Surrogate-model predictions

gadolinium orthogallate (001)/boron phosphide (110) interface / surrogate r2SCAN+rVV10 / work of separation 2.22 J/m²
molybdenum(111)/thallium indium disulfide (0001) interface / surrogate r2SCAN+rVV10 (remark: this method failed a lab check: work of separation) / work of separation 1.32 J/m²
tantalum hemicarbide (101̄0)/diniobium carbide (201) interface / surrogate r2SCAN+rVV10 / work of separation 6.22 J/m²
MnIr(101)/cadmium telluride (111)B interface / surrogate r2SCAN+rVV10 (remark: this method failed a lab check: work of separation) / work of separation 1.65 J/m²
yttrium(0001)/tungsten dioxide (111) interface / surrogate r2SCAN+rVV10 (remark: this method has passed no lab check, and failed one on pairs that react) / work of separation 2.78 J/m²
titanium carbide (100)/ZrW₂(110) interface / surrogate r2SCAN+rVV10 / work of separation 3.78 J/m²
P63/mmc PtSn(10-10) on Cmce Ga(111) / surrogate r2SCAN+rVV10 / work of separation 1.82 J/m²
niobium monoxide (100)/zirconium diboride (101̄1) interface / surrogate r2SCAN+rVV10 / work of separation 3.92 J/m²
palladium(001)/iridium monosilicide (011) interface / surrogate r2SCAN+rVV10 (remark: this method has passed no lab check, and failed one on pairs that react) / work of separation 3.74 J/m²
zirconium tritelluride (001)/fcc cobalt(100) interface / surrogate r2SCAN+rVV10 / work of separation 1.45 J/m²
dysprosium(101̄0)/thorium disulfide (001) interface / surrogate r2SCAN+rVV10 (remark: this method failed a lab check: work of separation) / work of separation 1.85 J/m²
rhodium(001)/lead tungstate (001) interface / surrogate r2SCAN+rVV10 (remark: this method failed a lab check: a work of adhesion's change between two substrates) / work of separation 1.18 J/m²
nickel(II) sulfide (112̄0)/YIr₂(100) interface / surrogate r2SCAN+rVV10 / work of separation 3.25 J/m²
ScNi₂(100)/dicalcium stannide (100) interface / surrogate r2SCAN+rVV10 (remark: this method failed a lab check: work of separation) / work of separation 2.01 J/m²
calcium(111)/nickel carbide (011̄2) interface / surrogate r2SCAN+rVV10 / work of separation 2.9 J/m²
LaZn(100)/β-W(111) interface / surrogate r2SCAN+rVV10 / work of separation 4.08 J/m²